These calculated values have been blurred a little, so none is exact

α-Al2O3 (space group R-3c), nearest-neighbor pair of substitutional Zn on the Al sublattice and a N_O substitution by approximate HSE06 (remark: N_O–Zn_Al(+4) may not be converged) → fixed-charge binding energy (q = +4) 1.02 eV
zinc-blende CdTe, nearest-neighbour pair of a single H interstitial and an empty Cd lattice site by approximate HSE06 → equilibrium binding energy at the conduction band's bottom 0.96 eV
hexagonal GaN, nearest-neighbour configuration of the Be_i defect and the Sc_Ga substitutional defect by approximate HSE06 → neutral-state association energy 0.53 eV
zinc-blende SiGe (space group F-43m), vacant Si site beside B substituting for Ge, an ordered alloy by approximate HSE06 → fixed-charge binding energy (q = -2) -0.28 eV
α-quartz SiO2 (space group P3221), N at a site normally held by O in the first coordination shell of substitutional N on the O site by approximate HSE06 → charge-conserving binding energy for N_O(-1) + N_O(0) → N_O–N_O(-1) 0.4 eV
silicon, vacancy of Si next to interstitial F by approximate HSE06 → defect-pair binding energy for v_Si(0) + F_i(-1) → v_Si–F_i(-1) 2.82 eV
HfZrO4 (space group Pc), Ta-on-Hf substitution adjacent to Y at a site normally held by Zr, an ordered alloy by approximate HSE06 → energy released by the reaction Ta_Hf(+1) + Y_Zr(0) → Ta_Hf–Y_Zr(+1) 0.5 eV
bulk 2H-WSe2, interstitial H atom with the Re-on-W substitution as its nearest neighbour by approximate HSE06 (remark: the donor level of Re_W is probably too deep) → binding energy (positive if they attract) (Fermi level at mid-gap) 0.03 eV
hexagonal La2O3 (space group P-3m1), Hf_La-N_O pair by approximate HSE06 → fixed-charge binding energy (q = -2) 0.28 eV
bulk 2H-WS2, single C atom replacing S immediately neighbouring Ta at a site normally held by W by approximate HSE06 → energy released by the reaction C_S(-1) + Ta_W(-1) → C_S–Ta_W(-2) -0.56 eV
bixbyite In2O3, Ga_In-O_i pair by approximate HSE06 → binding energy associated with Ga_In(0) + O_i(+1) → Ga_In–O_i(+1) 0.71 eV
HfSiO4 (space group I41/amd), N-on-O substitution as a nearest neighbour of a single P atom replacing Si by approximate HSE06 → charge-conserving binding energy for N_O(-1) + P_Si(+1) → N_O–P_Si(0) 1.4 eV